# A fitted model's guesses for materials that may not exist (not calculations)

Nb2BeNa2O7 (P2_1, #4)
functional: ML-r²SCAN+rVV10
predicted bandgap: 3.20 eV

Hf5CuLa3 (P63/mcm), (21-30) surface
functional: ML-r2SCAN meta-GGA
surface energy σ: 1.20 J/m^2

B7O6N3 (Cm, #8), V_O, growth conditions most conducive to defect formation
functional: ML-r²SCAN with HSE06 band edges
remark: further charges may be stable
midgap formation energy: 2.49 eV

C7H7NO6Sr (P-1, #2), O_i
functional: ML-r²SCAN with HSE06 band edges
remark: further charges may be stable
(+/0) donor level above the valence band: 0.92 eV

Ra3WO6 (Pnnm), (010) surface, from the bulk band edges
functional: ML-r2SCAN meta-GGA
E_vac − E_VBM: 3.68 eV

R32 Ni3S2(10-11) on an I4_1/amd ZrSiO4(100) substrate
functional: ML-r²SCAN+rVV10 with HSE06 band edges
remark: this method failed a lab check
electron Schottky barrier: 2.15 eV

SnCd2Te3O10 (P2_1, #4)
functional: ML-r2SCAN meta-GGA
r2SCAN electronic dielectric constant: 4.16

Ba5B4TeO14 (P4/mnc), (001) surface
functional: ML-r2SCAN meta-GGA
E_vac − E_VBM: 4.55 eV

PtY on amorphous Al2O3 with 2 O/nm² between them
functional: ML-r2SCAN meta-GGA
remark: a learned potential made the glass; this method failed a lab check
effective work function (EWF): 3.58 eV

(1110) Cd4MgSe5 surface (I-4m2, #119)
functional: ML-RPBE
RPBE adsorption energy of O: 1.73 eV

P4_12_12 TeO2(101)/P4/nmm BiOBr(001) interface
functional: ML-r²SCAN+rVV10
remark: this method failed a lab check
work per unit area to separate the interface into two free surfaces: 0.23 J/m^2

Ga0.125In0.875As/In0.75Al0.0625Ga0.1875As heterostructure (substrate: InAs0.8125Sb0.1875(001))
functional: ML-HSE06 + spin-orbit coupling
remark: this method failed a lab check
conduction-band edge of In0.75Al0.0625Ga0.1875As above that of In0.875Ga0.125As: 0.09 eV